Estimates for ideal, clean interfaces

| Formula | Method | Remark | Work per unit area to separate the interface into two free surfaces [J/m²] |
|---|---|---|---|
| cubic HfMo2 (100)/cubic SrPd2 (100) junction | ML-predicted r²SCAN+rVV10 | - | 4.1 |
| Fd-3m MgAl2O4(100) on Pm-3m ScF3(100) | ML-predicted r²SCAN+rVV10 | - | 2.7 |
| cubic TmTl (100)/HfO2 (010) [Pbca] junction | ML-predicted r²SCAN+rVV10 | this method failed a lab check: work of separation | 3 |
| Pm-3m LaCd(110) on Pnma Sb2S3(100) | ML-predicted r²SCAN+rVV10 | this method failed a lab check: work of separation | 1.6 |
| cubic Al (100)/TiSi2 (001) [Cmcm] junction | ML-predicted r²SCAN+rVV10 | - | 2.4 |
| hexagonal Mo2GaC (0001)/hexagonal ThNi2 (0001) junction | ML-predicted r²SCAN+rVV10 | - | 5 |
| P63/mmc V2GaC(10-10) on P63/mmc Hf(10-11) | ML-predicted r²SCAN+rVV10 | - | 3.3 |
| Im-3m Li(110) on Fm-3m Mg2Si(111) | ML-predicted r²SCAN+rVV10 | this method failed a lab check: work of separation | 1.1 |